Output of a DFT surrogate for known or invented materials:

Formula	Functional	Remark	Result
amorphous Al52Y27Si15Sc6 oxide	ML-r²SCAN	a learned potential made the glass	predicted Eg (with band tails) 4.4 eV
amorphous Si0.95Al0.05OxNy (N/(N+O) = 0.25)	ML-HSE	a learned potential made the glass	predicted Eg (with band tails) 4.9 eV
amorphous Ta2O5-doped SiO2 (8.7 mol% Ta2O5)	ML-HSE	a learned potential made the glass	predicted Eg (with band tails) 5.6 eV
amorphous As25Ge12Si4Se32S27	ML-r²SCAN+D3	a learned potential made the glass	predicted bandgap without tail states 1.9 eV
amorphous Si0.62Mg0.25Y0.13OxNy (N/(N+O) = 0.3)	ML-HSE	a learned potential made the glass	predicted Eg (with band tails) 4.5 eV
amorphous Mg0.55Si0.37Ti0.08OxNy (N/(N+O) = 0.09)	ML-HSE	a learned potential made the glass	predicted Eg (with band tails) 4.2 eV
amorphous SiO2-Al2O3-TiO2 (25.8 mol% Al2O3 and 21.4 mol% TiO2, balance SiO2)	ML-HSE	a learned potential made the glass	predicted Eg (with band tails) 4.4 eV
amorphous Se77Ge14Sb9	ML-r²SCAN+D3	a learned potential made the glass	predicted bandgap without tail states 1.6 eV